Surrogate-model predictions

Within ML-estimated r2SCAN, migration of the S interstitial in wurtzite gallium nitride (space group P6₃mc, No. 186) (+2 charge state) is found to have a migration barrier of 1.28 eV.
Within estimated HSE06, Ba on the Hf site neighboring a missing Hf atom in m-hafnium oxide is found to have an association energy for Ba_Hf⁻² + v_Hf⁻² ⇌ (Ba_Hf–v_Hf)⁻⁴ (isolated defects minus complex) of 1.51 eV.
Within ML-estimated HSE06, Be on the La site neighboring Be on the La site in hexagonal lanthanum oxide (space group P3̄m1, No. 164) is found to have an association energy for Fermi energy at mid-gap (isolated defects minus complex) of 0.14 eV.
Within estimated HSE06, P on the Al site neighboring a missing Al atom in theta-alumina is found to have an association energy for P_Al⁰ + v_Al⁻³ ⇌ (P_Al–v_Al)⁻³ (isolated defects minus complex) of 0.55 eV.
Ag on the In site neighboring Na on the Ga site in IGZO (space group P2/m, No. 10) (an ordered alloy) was studied in ML-HSE06 (remark: shallow levels aren't counted), where its triple acceptor level (-2/-3) above Ev equals 1.54 eV.
N on the C site neighboring Sc on the C site in 3C-silicon carbide (space group F4̄3m, No. 216) was studied in ML-HSE06, where its association energy for N_C⁺¹ + Sc_C⁰ ⇌ (N_C–Sc_C)⁺¹ (isolated defects minus complex) equals 0.56 eV.
Migration of the C interstitial in diamond-cubic silicon (space group Fd3̄m, No. 227) (+2 charge state) was studied in ML-r2SCAN, where its migration barrier equals 0.78 eV.
Within estimated r2SCAN, migration of the Mn interstitial in tetragonal zirconia (space group P4₂/nmc, No. 137) (+2 charge state) is found to have a migration barrier of 2.03 eV.